Surrogate-model predictions

Compound  System  Theory  Pair binding energy (neutral defects, positive if bound) [eV]
baddeleyite-type hafnium oxide  defect pair of Cu in an interstitial position and interstitial O  estimated HSE06  3.91